Output of a DFT surrogate for materials that may not exist:

Tl6PbBr8 [Fm-3m, cubic]; ML-r²SCAN+rVV10 shifted to the HSE06 gap; efficiency of an ideal solar cell 0.5 μm thick by direct absorption 3.0 %
Ca16InV15O48 [P-1, triclinic]; ML-r²SCAN+U shifted to the HSE06 gap; efficiency of an ideal solar cell 0.5 μm thick by direct absorption 23.6 %
K2NaH12Br6N3 [P2/c]; ML-r²SCAN shifted to the HSE06 gap + spin-orbit coupling; efficiency of an ideal solar cell 0.5 μm thick by direct absorption 0.0 %
Cd3CoRhO6 [C2/c, monoclinic]; ML-r²SCAN+U shifted to the HSE06 gap; efficiency of an ideal solar cell 0.5 μm thick by direct absorption 27.3 %
Tl3La3HfS8 [R-3m, rhombohedral]; ML-r²SCAN+rVV10 shifted to the HSE06 gap; efficiency of an ideal solar cell 0.5 μm thick by direct absorption 6.3 %
KCaCoH6 [F-43m, cubic]; ML-r²SCAN shifted to the HSE06 gap; efficiency of an ideal solar cell 0.5 μm thick by direct absorption 0.0 %
KNi2Se3 [R-3m]; ML-r²SCAN shifted to the HSE06 gap; efficiency of an ideal solar cell 0.5 μm thick by direct absorption 30.5 %
MgBiBS4 [P21/m, monoclinic]; ML-r²SCAN shifted to the HSE06 gap; efficiency of an ideal solar cell 0.5 μm thick by direct absorption 9.8 %